Surrogate-model predictions for materials that may not exist:

Calculations on PdCoO2(01-12)/K2S(111) with ML-r²SCAN+rVV10 (remark: this method failed a lab check) yield a work of separation of 0.53 J/m².
With ML-r²SCAN with HSE06 band edges, we obtain for the H interstitial (H_i) in strontium trisulfide (#113) (in the growth that favours it most) (remark: further charges may be stable) a formation energy with Fermi level in mid gap of 1.47 eV.
Calculations on melt-quenched amorphous titanium niobium bismuth tantalum oxide (Nb/(Ti+Nb+Bi+Ta) = 0.21, Bi/(Ti+Nb+Bi+Ta) = 0.08, Ta/(Ti+Nb+Bi+Ta) = 0.05) with ML-r²SCAN+rVV10 (remark: a learned potential made the glass) yield a Young's modulus of 104 GPa.
Calculations on CuLu2NaSe4 (#160) with ML-HSE06 with spin-orbit coupling where it matters, averaged at 300 K, over all directions yield a mean hole mass in HSE06 of 0.63 mₑ.
Calculations on a (111)-oriented IrHgCa2O6 surface (#225) with ML-r²SCAN+rVV10 yield an ionization energy of 5.44 eV.
With ML-r²SCAN+rVV10, we obtain for AuGe2Te4 (#160) an estimated band gap of 0.00 eV.
Calculations on Ra4Ba2GeTe2O12 (#62) with ML-r²SCANh yield an electronic permittivity of 3.77.
Calculations on Ge0.9375Sn0.0625/Si0.5Ge0.4375Sn0.0625, strained to GaAs (001) with ML-HSE06 + spin-orbit coupling (remark: this method failed a lab check) yield a hole barrier from the first layer into the second of 0.46 eV.
Calculations on the Ni2P/CdTe(110) contact with ML-r²SCAN with HSE06 band edges (remark: this method failed a lab check) yield an electron barrier of 0.21 eV.
With ML-HSE06 hybrid DFT, we obtain for a Tb substitutional on Ti in Ca₂TiSnSi₂O₁₀ (#2) (remark: further charges may be stable; 4f levels left out) a transition level above valence band (0/-1) of 1.10 eV.
With ML-r2SCAN meta-GGA, we obtain for a-Ni-Sr (31 at.% Sr, balance Ni) (remark: a learned potential made the glass; the modulus is about 15% above a fully relaxed glass's) a Young's modulus of 44.3 GPa.
Calculations on a (100)-oriented Bi2CuO4 surface (#15) with ML-r2SCAN meta-GGA yield a surface energy of 0.36 J/m2.